# Estimates from a network trained on simulations for known or invented materials (not calculations)

Ag3PO4 (110) (P-43n)/Ba3In2O6 (001) (I4/mmm) interface; ML-r²SCAN+rVV10 with HSE06 band edges; valence band offset of Ag3PO4 with respect to Ba3In2O6: -0.1 eV
BaZnF4 (110) (Cmc21)/CaWO4 (001) (I41/a) interface; ML-r²SCAN+rVV10 with HSE06 band edges; valence band offset of BaZnF4 with respect to CaWO4: -0.5 eV
ZnSe (110) (F-43m)/Dy2O2Te (101) (I4/mmm) interface; ML-r²SCAN+rVV10 with HSE06 band edges (remark: 4f levels left out); valence band offset of ZnSe with respect to Dy2O2Te: -1.3 eV
BP (110) (F-43m)/ZrO2 (100) (Pca21) interface; ML-r²SCAN+rVV10 with HSE06 band edges; valence band offset of BP with respect to ZrO2: 3.7 eV
BP (111)B (F-43m)/CaTe (100) (Fm-3m) interface; ML-r²SCAN+rVV10 with HSE06 band edges; valence band offset of BP with respect to CaTe: 0.4 eV
RbF (100) (Fm-3m)/Ca2AsI (10-14) (R-3m) interface; ML-r²SCAN+rVV10 with HSE06 band edges; valence band offset of RbF with respect to Ca2AsI: -5.7 eV
CuBr (110) (F-43m)/ZnO (11-20) (P63mc) interface; ML-r²SCAN+rVV10 with HSE06 band edges; valence band offset of CuBr with respect to ZnO: 1.6 eV
Ag2BaS2 (0001) (P-3m1)/MgS (100) (Fm-3m) interface; ML-r²SCAN+rVV10 with HSE06 band edges; valence band offset of Ag2BaS2 with respect to MgS: 0.8 eV
F-43m GaP(110) on Fd-3m MgAl2O4(100); ML-r²SCAN+rVV10 with HSE06 band edges; valence band offset of GaP with respect to MgAl2O4: 3.5 eV
AgTaF6 (001) (P42/mcm)/BaO (100) (Fm-3m) interface, lattice match 2; ML-r²SCAN+rVV10 with HSE06 band edges; valence band offset of AgTaF6 with respect to BaO: -2.9 eV
CdSe (11-20) (P63mc)/SnO2 (101) (P42/mnm) interface; ML-r²SCAN+rVV10 with HSE06 band edges; valence band offset of CdSe with respect to SnO2: 1.9 eV
Immm Rb2PtS2(013) on Fm-3m SrS(100); ML-r²SCAN+rVV10 with HSE06 band edges; valence band offset of Rb2PtS2 with respect to SrS: 1.1 eV
AlInP2 (112) (P-4m2) [zincblende (110)]/SiGe (110) (F-43m) interface; ML-r²SCAN+rVV10 with HSE06 band edges; valence band offset of AlInP2 with respect to SiGe: -1.0 eV
R-3m LaCuO2(01-12) on I4/mcm RbN3(100); ML-r²SCAN+rVV10 with HSE06 band edges; valence band offset of LaCuO2 with respect to RbN3: 1.1 eV
Mg2NF (101) (I41/amd)/BN (110) (F-43m) interface; ML-r²SCAN+rVV10 with HSE06 band edges; valence band offset of Mg2NF with respect to BN: 1.6 eV
Al2TiO5 (010) (Cmcm)/SrTa2O6 (001) (Pnma) interface; ML-r²SCAN+rVV10 with HSE06 band edges; valence band offset of Al2TiO5 with respect to SrTa2O6: -0.2 eV